Properties predicted by machine learning for materials that may not exist (not calculations):

When the (012) surface plane of SrLu2ZrB2Se3S6 (No. 2) is calculated with ML-r²SCAN, the VBM depth below vacuum is 6.01 eV.
We ran ML-r²SCAN on the (130) surface plane of HfZnZr3N6 (No. 36) and found that its VBM depth below vacuum is 4.14 eV.
We ran ML-r²SCAN on the (100) surface of Al4In3GaO12 (I-4c2) and found that its VBM depth below vacuum is 6.57 eV.
We ran ML-r²SCAN on the (100) surface plane of MnCN (No. 62) and found that its VBM depth below vacuum is 4.82 eV.
We ran ML-r²SCAN on the (021) surface plane of ZnSnSbAs (No. 9) and found that its VBM depth below vacuum is 4.78 eV.
We ran ML-r²SCAN on the (001) surface plane of Sr5Nb2O9(O2) (No. 111) and found that its VBM depth below vacuum is 3.53 eV.
When the (001) surface plane of TcI2F2 (No. 71) is calculated with ML-r²SCAN+rVV10, the VBM depth below vacuum is 6.05 eV.
We ran ML-r²SCAN on the (100) surface of Sr2ZnP2 (P4212) and found that its VBM depth below vacuum is 3.46 eV.